{"compound": "orthorhombic SrSnRu2O6", "space_group": "Pmn21, No. 31", "system": "neutral oxygen vacancy (V_O), μ_O at the O-rich limit", "method": "ML-r²SCAN", "energy of formation [eV]": 3.66}
{"compound": "Pm-3m ScPt(110) on Fd-3m ZnAl2S4(110), fit 2", "method": "ML-r2SCAN+rVV10 with HSE06 band edges", "remark": "this method failed a lab check", "n-SBH [eV]": 0.78}
{"compound": "monoclinic NbGeSbO7", "space_group": "Cm, No. 8", "method": "ML-r2SCAN+rVV10", "predicted band gap [eV]": 2.62}
{"compound": "rhombohedral CaPb(BO3)2", "space_group": "R-3, No. 148", "method": "ML-r²SCAN", "predicted band gap [eV]": 2.65}
{"compound": "KBa2InTe3", "space_group": "P3", "method": "ML-r2SCAN+rVV10", "conduction-band effective mass [m0]": 0.66}
{"compound": "Hf3GeSi5", "space_group": "Cmcm", "method": "ML-PBEsol", "modulus of rigidity (G) [GPa]": 96}
{"compound": "YCu2/β-Ga2O3(001) metal-semiconductor junction", "method": "ML-r2SCAN with HSE06 band edges", "remark": "this method failed a lab check", "n-SBH [eV]": -0.04}
{"compound": "melt-quenched amorphous Ge–Si–As–Se–S (43 at.% Ge, 19 at.% Si, 13 at.% As, 16 at.% Se and 9 at.% S)", "method": "an ML model of a learned potential", "density ρ [g/cm^3]": 4.18}
{"compound": "monoclinic Co2MnPt3Sb3", "space_group": "C2, No. 5", "method": "ML-r²SCAN", "predicted band gap [eV]": 0.00}
{"compound": "tetragonal Fr2CoF4", "space_group": "I4/mmm, No. 139", "method": "ML-HSE06", "high-frequency dielectric constant": 2.54}
{"compound": "LaGa2AlSi", "space_group": "I-4m2", "method": "ML-r²SCAN", "intraband plasma frequency [eV]": 4.77}
{"compound": "orthorhombic Zr2NbBeB5", "space_group": "Amm2, No. 38", "method": "ML-r²SCAN", "bulk modulus K [GPa]": 240}